Machine-learning estimates, not calculations

Compound & Symmetry & System & Functional & Remark & Result \\
\hline
A-type lanthanum oxide & - & defect pair of a lanthanum vacancy defect and oxygen-site bromine & ML-estimated HSE06 & shallow levels aren't counted & transition level (−2/−4) below Ec 0.22 eV \\
cubic diamond (carbon) & - & defect pair of platinum at a substitutional site and germanium at a substitutional site & estimated HSE06 & shallow levels aren't counted & double acceptor level (−1/−2) below Ec 0.91 eV \\
HfZrO4 & Pc & Na on Hf's site next to Na on Zr's site, an ordered alloy & ML-estimated HSE06 & shallow levels aren't counted & double acceptor level (−1/−2) below Ec 4.34 eV \\
ceria (CeO2) & Fm-3m & Se on O's site next to interstitial Mn & surrogate HSE06 & shallow levels aren't counted & transition level (+5/+4) below Ec 2.61 eV \\
gallium arsenide (GaAs) & - & defect pair of arsenic-site phosphorus and gallium-site carbon & surrogate HSE06 & shallow levels aren't counted & donor ionization energy (+1/0) 0.25 eV \\
α-Al2O3 & R-3c & Ag on Al's site next to interstitial Cu & ML-HSE06 & shallow levels aren't counted & donor ionization energy (+1/0) 6.39 eV \\
rutile germanium dioxide & - & defect pair of a germanium vacancy defect and germanium-site beryllium & estimated HSE06 & shallow levels aren't counted & triple acceptor level (−2/−3) below Ec 1.55 eV \\
zinc-blende boron nitride & - & defect pair of carbon in an interstitial position and boron-site calcium & estimated HSE06 & shallow levels aren't counted & donor ionization energy (+1/0) 3.87 eV \\
zircon-type hafnium silicate & - & defect pair of silicon-site lanthanum and oxygen-site chlorine & estimated HSE06 & shallow levels aren't counted & triple donor level (+3/+2) below Ec 7.1 eV \\
bixbyite indium oxide & - & defect pair of manganese in an interstitial position and indium-site tungsten & estimated HSE06 & shallow levels aren't counted & triple donor level (+3/+2) below Ec 0.4 eV \\
monoclinic hafnium oxide & No. 14 & defect pair of copper in an interstitial position and a hafnium vacancy defect & ML-predicted HSE06 & shallow levels aren't counted & triple acceptor level (−2/−3) below Ec 2.1 eV \\
aluminum nitride (AlN) & - & defect pair of aluminum-site yttrium and nitrogen-site tellurium & ML-predicted HSE06 & shallow levels aren't counted & donor ionization energy (+1/0) 0.55 eV \\
α-quartz SiO2 & P3221 & Hf on Si's site next to S on O's site & ML-predicted HSE06 & shallow levels aren't counted & donor ionization energy (+1/0) 5.63 eV \\